Throughout this document, values are a machine-learned model's estimates of what the named functional would produce, not calculations or measurements. Some random noise has been added.

Applied to the S_Sb–Pd_i center in GaSb, ML-HSE06 hybrid DFT gives the binding energy Eb (positive means attraction) for neutral pair from neutral constituents as 0.6 eV.
In the case of the complex formed by O-site N and La-site Hf in rhombohedral lanthanum aluminium oxide, the pair binding energy for neutral pair from neutral constituents (isolated defects minus complex) from ML-HSE06 hybrid DFT is about 3.74 eV.
We consider a pair made of In replacing Y and N in an interstitial position in C-type yttrium oxide, for which the ML-HSE06 hybrid DFT binding energy of the complex (energy cost of separating the pair) for neutral defects is 0.4 eV.
[ML-HSE06 hybrid DFT] The binding energy (positive if they attract) (between neutral defects) for Bi on Hf's site next to interstitial Al in HfO2 (Pca21) is 2.2 eV.
The ML-HSE06 hybrid DFT data give the association energy for neutral pair from neutral constituents (> 0 is attractive) for C on S's site next to interstitial B in 2H-WS2 (P63/mmc) as about 3.2 eV.
For the vacancy–scandium complex (Va_{La}–Sc_{La}) in rhombohedral LaAlO3 (R-3c), the association energy (energy cost of separating the pair) for neutral defects at the ML-HSE06 hybrid DFT level of theory is -0.04 eV.
